Approximate values: calculated results with some random noise added.

Next is a bilayer with MgAl2Se4 on top of MoSTe, where approximate r2SCAN+rVV10 with HSE06 band edges puts the conduction band offset of the top layer with respect to the bottom layer at 0.21 eV.
Method: approximate r2SCAN+rVV10 with HSE06 band edges; property: conduction band offset of the top layer with respect to the bottom layer; structure: a bilayer with CdPSe3 on top of ZrNI; value: 0.0 eV.
The approximate r2SCAN+rVV10 with HSE06 band edges data give the conduction band offset of the top layer with respect to the bottom layer for WS2 on HfS3 as about 0.96 eV.
Approximate r2SCAN+rVV10 with HSE06 band edges puts the conduction band offset of the top layer with respect to the bottom layer for GaGeTe on WSi2N4 at about -0.66 eV.
The table lists the approximate r2SCAN+rVV10 with HSE06 band edges conduction band offset of the top layer with respect to the bottom layer for a bilayer with InOBr on top of HfNCl as -0.1 eV.
Next is LaOCl on ZrSe2, where approximate r2SCAN+rVV10 with HSE06 band edges puts the conduction band offset of the top layer with respect to the bottom layer at 3.29 eV.
